Output of a DFT surrogate for real and hypothetical materials (not calculations):

We ran ML-PBEsol with spin–orbit coupling on Mn$_{3}$Pd$_{2}$ (C2/m) and found that its bulk resistivity at room temperature is 31 μΩ·cm.
When Mg$_{6}$AlZnNi$_{4}$ (Fd-3m) is calculated with ML-r²SCAN, the bulk resistivity at room temperature is 16 μΩ·cm.
When BaCu$_{2}$ (Fd-3m) is calculated with ML-r²SCAN, the bulk resistivity at room temperature is 36 μΩ·cm.
We ran ML-r²SCAN on Pb$_{2}$In (I4/mmm) and found that its bulk resistivity at room temperature is 26 μΩ·cm.
When Hf2Zr3Rh (Cmmm) is calculated with ML-r²SCAN, the bulk resistivity at room temperature is 54 μΩ·cm.
We ran ML-r²SCAN on Pd$_{3}$Hf$_{3}$Os$_{4}$Ir$_{2}$ (P-3m1) and found that its bulk resistivity at room temperature is 26 μΩ·cm.
We ran ML-r²SCAN on InCu$_{12}$PtAu$_{2}$ (P-3m1) and found that its bulk resistivity at room temperature is 5 μΩ·cm.
We ran ML-r²SCAN on HfZnGa (P-62c) and found that its bulk resistivity at room temperature is 56 μΩ·cm.
When Y$_{3}$HfSiS$_{6}$ (C2/c) is calculated with ML-r²SCAN, the bulk resistivity at room temperature is 105 μΩ·cm.
We ran ML-PBEsol on Mo5Ge2B3 (R-3m) and found that its bulk resistivity at room temperature is 38 μΩ·cm.
When LaZrN (P-62m) is calculated with ML-r²SCAN, the bulk resistivity at room temperature is 84 μΩ·cm.
When Mg$_{2}$Pt$_{8}$As (P4/mmm) is calculated with ML-r²SCAN, the bulk resistivity at room temperature is 21 μΩ·cm.
When Mn$_{3}$GeP$_{4}$ (Cm) is calculated with ML-PBEsol, the bulk resistivity at room temperature is 86 μΩ·cm.
When Sc$_{2}$Pd$_{2}$Al (C2/c) is calculated with ML-r²SCAN, the bulk resistivity at room temperature is 52 μΩ·cm.
When Co$_{2}$GeTe$_{5}$ (Amm2) is calculated with ML-r²SCAN, the bulk resistivity at room temperature is 81 μΩ·cm.
When Y$_{2}$PdGe$_{3}$ (Pmm2) is calculated with ML-r²SCAN, the bulk resistivity at room temperature is 46 μΩ·cm.
We ran ML-PBEsol on Ti2SiO (P63/mmc) and found that its bulk resistivity at room temperature is 28 μΩ·cm.
We ran ML-r²SCAN on Sc$_{3}$Ni$_{11}$Ge$_{4}$ (P6$_{3}$/mmc) and found that its bulk resistivity at room temperature is 54 μΩ·cm.
We ran ML-r²SCAN on MnCuAl$_{2}$ (Fm-3m) and found that its bulk resistivity at room temperature is 13 μΩ·cm.
We ran ML-r²SCAN on Ca2N (Aem2) and found that its bulk resistivity at room temperature is 15 μΩ·cm.
We ran ML-r²SCAN on Ti$_{9}$Ni$_{2}$Sb$_{4}$Se$_{2}$ (C2/m) and found that its bulk resistivity at room temperature is 131 μΩ·cm.
We ran ML-PBEsol with spin–orbit coupling on HfPd$_{2}$P$_{2}$ (P-3m1) and found that its bulk resistivity at room temperature is 32 μΩ·cm.
We ran ML-r²SCAN on PaScIr (P-62m) and found that its bulk resistivity at room temperature is 123 μΩ·cm.
We ran ML-PBEsol with spin–orbit coupling on TaPt2 (Immm) and found that its bulk resistivity at room temperature is 15 μΩ·cm.